Machine-learning estimates, not calculations

## Cu (100) [Fm3̄m]/SrCO₃ (101) [Pnma] interface
surrogate r2SCAN+rVV10 results
remark: this method failed a lab check: work of separation
work of separation: 0.7 J/m²

## VH₂ (110) [Fm3̄m]/Sr₃GeO (100) [Pnma] interface
surrogate r2SCAN+rVV10 results
remark: this method failed a lab check: work of separation
work of separation: 1.16 J/m²

## TiAl (001) [P4/mmm]/IrP₃ (100) [Im3̄] interface
surrogate r2SCAN+rVV10 results
remark: this method failed a lab check: work of separation
work of separation: 4.91 J/m²

## I4/mcm Mo5Ge3(110) on P63/mmc V2AlC(0001)
surrogate r2SCAN+rVV10 results
work of separation: 4.83 J/m²

## F-43m CdS(110) on Pna21 BiInO3(010)
surrogate r2SCAN+rVV10 results
work of separation: 1.2 J/m²

## Sb (0001) on a TaSi₂ (0001) substrate
surrogate r2SCAN+rVV10 results
remark: this method has passed no lab check, and failed one on pairs that react
work of separation: 1.22 J/m²

## F-43m SiC(100) on Fm-3m NaI(100)
surrogate r2SCAN+rVV10 results
work of separation: 0.97 J/m²

## Ti (0001) [P6₃/mmc]/Ba₄As₂O (101) [I4/mmm] interface
surrogate r2SCAN+rVV10 results
remark: this method failed a lab check: work of separation
work of separation: 1.48 J/m²

## Nb₂AlC (0001) [P6₃/mmc]/Cu (100) [Fm3̄m] interface
surrogate r2SCAN+rVV10 results
work of separation: 4.34 J/m²

## Hf₂N₂S (011̄1) [P3̄m1]/Rb₂Te (110) [Fm3̄m] interface
surrogate r2SCAN+rVV10 results
work of separation: 0.38 J/m²

## Hf₃Al₃C₅ (0001) [P6₃/mmc]/LiGa (111) [Fd3̄m] interface
surrogate r2SCAN+rVV10 results
work of separation: 1.64 J/m²

## AlInAs₂ (100) [P4̄m2] [zincblende (110)]/MgRh₂O₄ (110) [Fd3̄m] interface
surrogate r2SCAN+rVV10 results
work of separation: 2.9 J/m²

## SmRh (100) [Pm3̄m]/ScBO₃ (101̄4) [R3̄c] interface
surrogate r2SCAN+rVV10 results
remark: this method failed a lab check: work of separation
work of separation: 1.42 J/m²

## Pm-3m LaB6(111) on P63/mmc Ti3SiC2(0001)
surrogate r2SCAN+rVV10 results
work of separation: 3.6 J/m²

## CuAu (001) [P4/mmm]/AlN (101̄0) [P6₃mc] interface
surrogate r2SCAN+rVV10 results
remark: this method failed a lab check: work of separation
work of separation: 2.3 J/m²

## P4/mmm TiAl(001) on Pnma TiB(210)
surrogate r2SCAN+rVV10 results
work of separation: 4.15 J/m²